Estimated by a model fitted to DFT

Q: What does estimated r2SCAN+rVV10 give for a hexagonal Hf(10-11)/cubic SrMg(110) stack?
A: The work of separation is 1.92 J/m².

Task: estimate the estimated r2SCAN+rVV10 result for a hexagonal Ti(0001)/hexagonal PrBr3(10-10) stack (remark: this method failed a lab check: work of separation).
Answer: work of separation 1 J/m²

Task: estimate the estimated r2SCAN+rVV10 result for Fm-3m TaC(100) on Fm-3m Mg2Si(111) (remark: this method failed a lab check: work of separation).
Answer: work of separation 1.04 J/m²

Q: What does estimated r2SCAN+rVV10 give for a tetragonal PdHg(101)/trigonal SnS2(0001) stack (remark: this method failed a lab check: work of separation)?
A: The work of separation is 0.74 J/m².

Q: What does estimated r2SCAN+rVV10 give for a cubic FeCo(110)/tetragonal ZrS(001) stack?
A: The work of separation is 1.96 J/m².

Q: What does estimated r2SCAN+rVV10 give for a cubic LaZn(100)/cubic RuAl(100) stack?
A: The work of separation is 4.45 J/m².

Q: What does estimated r2SCAN+rVV10 give for a cubic ZnGa2O4(100)/orthorhombic Rh2S3(100) stack?
A: The work of separation is 1.39 J/m².

Task: estimate the estimated r2SCAN+rVV10 result for Fd-3m LaNi2(110) on P63/mmc Sr(10-10).
Answer: work of separation 1.68 J/m²

Q: What does estimated r2SCAN+rVV10 give for P63/mmc Ti2InN(0001) on Im-3m Nb(100)?
A: The work of separation is 4 J/m².

Q: What does estimated r2SCAN+rVV10 give for Pm-3m LaMg(110) on C2/m Y2Si2O7(110) (remark: this method failed a lab check: work of separation)?
A: The work of separation is 1.1 J/m².

Q: What does estimated r2SCAN+rVV10 give for a cubic HfRu(110)/hexagonal NbAu2(10-10) stack?
A: The work of separation is 5 J/m².

Task: estimate the estimated r2SCAN+rVV10 result for a fcc Co(111)/orthorhombic SnS(100) stack (remark: this method failed a lab check: work of separation).
Answer: work of separation 1.65 J/m²

Task: estimate the estimated r2SCAN+rVV10 result for an orthorhombic Pd3Te2(110)/wurtz-stannite AgCd2GaS4(010) stack (remark: this method failed a lab check: work of separation).
Answer: work of separation 0.97 J/m²

Q: What does estimated r2SCAN+rVV10 give for a tetragonal Pd4S(001)/cubic AlAs(100) stack (remark: this method failed a lab check: work of separation)?
A: The work of separation is 2.91 J/m².

Task: estimate the estimated r2SCAN+rVV10 result for Fm-3m Ir(111) on R-3 ZnGeO3(0001) (remark: this method failed a lab check: work of separation).
Answer: work of separation 1.15 J/m²

Q: What does estimated r2SCAN+rVV10 give for a cubic Co2MnGa(111)/cubic V3Ge(111) stack?
A: The work of separation is 5.64 J/m².